# Neural-network predictions

Calculations on the (511) facet of uranyl sulfate (P$\bar{1}$) (from the bulk band edges) with ML-HSE06 yield a VBM depth below vacuum of 9.68 eV.
Calculations on amorphous Si89Pb8Y3 oxide with ML-r²SCAN+rVV10 (remark: a learned potential made the glass) yield a volumetric mass density of 2.76 g/cc.
Calculations on BiCo$_{3}$AcPO$_{10}$ (C2/m) with ML-r2SCAN yield a bulk modulus K of 141 GPa.
With ML-r2SCAN, we obtain for amorphous Ni67Mo16Nb17 (remark: a learned potential made the glass; the modulus is about 15% above a fully relaxed glass's) a Young's modulus of 145 GPa.
With ML-r2SCAN, we obtain for PdTe2 on InGaAs2(001) an interface energy of 0.60 J m-2.
Calculations on HfNF (P4/nmm) with ML-r2SCAN yield an electron band mass of 0.51 m₀.
With ML-r²SCAN+rVV10, we obtain for hexagonal TiB$_{2}$(0001) on a monoclinic Pt$_{3}$Si(11$\bar{1}$) substrate (remark: this method failed a lab check) a work of separation of 5.24 J m-2.
With ML-r2SCAN, we obtain for the (100) surface of Sr5Ge2Sb (I4/mcm) a surface energy σ of 0.67 J m-2.
Calculations on the As impurity in Ni at T = 600 K with ML-r2SCAN yield a free energy of grain boundary segregation of -0.63 eV.
With ML-r²SCAN+rVV10 with HSE06 band edges, we obtain for the rhombohedral Ba$_{3}$V$_{2}$O$_{8}$(01$\bar{1}$2)/rhombohedral Ba$_{3}$Nb$_{2}$O$_{8}$(0001) heterojunction a valence band lineup (Ba$_{3}$V$_{2}$O$_{8}$ measured from Ba$_{3}$Nb$_{2}$O$_{8}$) of -0.07 eV.
Calculations on Ba2InOsO6 (P21/c) with ML-r²SCAN and HSE06 yield a static dielectric constant of 20.5.
Calculations on Li$_{2}$TlKBr$_{4}$ (I222) with ML-r²SCAN+rVV10 yield a hole mass of 1.53 m₀.
Calculations on Cu$_{3}$Au(111) on top of rutile-type TiO$_{2}$(101) with ML-r²SCAN+rVV10 (remark: this method failed a lab check) yield a work of separation of 0.91 J m-2.
With ML-r2SCAN, we obtain for amorphous Si89Al11 oxynitride with 31% N (remark: a learned potential made the glass) a static relative permittivity ε$_{r}$ of 5.56.
Calculations on a Cl vacancy (VCl) in ordered Mg$_{0.5}$Zn$_{0.5}$Cl$_{2}$ (Ibam) (growth conditions giving the lowest defect formation energy) with ML-r²SCAN+rVV10 with HSE06 band edges (remark: further charges may be stable) yield a midgap formation energy of 1.13 eV.
Calculations on the InGaAs$_{2}$(001)/TaB interface with ML-r2SCAN yield an interface energy of 1.89 J m-2.
With ML-HSE06, we obtain for a H interstitial (H$_{\mathrm{i}}$) in vanadium pentoxide (Cc) (remark: further charges may be stable) a charge-state transition level (+/0) referenced to the VBM of 2.42 eV.
Calculations on Ba0.5Sr0.5Sn0.5Ti0.5O3/BiAl0.5Y0.5O3 on SrZr0.75Hf0.25O3(001) with an ML model of a dielectric-dependent hybrid+SOC (remark: this method failed a lab check) yield a conduction band lineup (BiAl$_{0.5}$Y$_{0.5}$O$_{3}$ measured from Ba$_{0.5}$Sr$_{0.5}$Sn$_{0.5}$Ti$_{0.5}$O$_{3}$) of -0.58 eV.
Calculations on amorphous ScPbP (atomic ratio Sc:Pb:P = 77:18:5) with ML-r2SCAN (remark: a learned potential made the glass; the modulus is about 15% above a fully relaxed glass's) yield a Young's modulus of 62 GPa.
With ML-r²SCAN with HSE06 band edges, we obtain for the Ge(111)/TaIr interface (remark: this method failed a lab check) a Schottky barrier height for electrons of 0.58 eV.
Calculations on amorphous Fe56N19H16Si9 at 1.802 g/cm³ with ML-r2SCAN (remark: a learned potential made the glass) yield a static relative permittivity ε$_{r}$ of 12.3.
With ML-r²SCAN+rVV10, we obtain for amorphous Ti50Fe50 oxide (remark: a learned potential made the glass) a volumetric mass density of 4.45 g/cc.
With ML-r²SCAN+rVV10, we obtain for CuPd(110) on AlF3(01−12) (rhombohedral trifluoride structure) (remark: this method failed a lab check) a work of separation of 0.39 J m-2.
Calculations on the (101) facet of Pd$_{5}$AgSi (P4/mmm) with ML-r2SCAN yield a DFT-r2SCAN adsorption energy of atomic fluorine of -0.20 eV.
With ML-r²SCAN+U, we obtain for the (31$\bar{3}$) facet of NiMgSi$_{2}$O$_{6}$ (C2/c) a surface energy σ of 1.27 J m-2.
Calculations on AlFe on amorphous HfSiO4 with ML-r2SCAN (remark: a learned potential made the glass; this method failed a lab check) yield an effective workfunction Φ$_{eff}$ of 3.93 eV.
With ML-r²SCAN+rVV10, we obtain for orthorhombic W$_{2}$C(111) on an InSe(0001) (P$\bar{6}$m2) substrate (remark: this method failed a lab check) a work of separation of 1.64 J m-2.
With ML-r²SCAN+rVV10 with HSE06 band edges, we obtain for Ta(110) on top of SnO(001) a Schottky barrier height for electrons of -0.13 eV.
With ML-r2SCAN, we obtain for NiB$_{2}$ (Pmmn) a bulk modulus K of 255 GPa.
Calculations on YGe$_{3}$N$_{5}$ (P$\bar{6}$m2) with ML-r2SCAN yield an electron band mass of 0.267 m₀.
With an ML model of a learned potential, we obtain for amorphous GaSbS (atomic ratio Ga:Sb:S = 41:40:19) a volumetric mass density of 5.02 g/cc.
Calculations on InV$_{8}$Sb$_{3}$C$_{6}$N$_{18}$ (P$\bar{6}$m2) with ML-HSE06 yield a predicted energy band gap of 0.11 eV.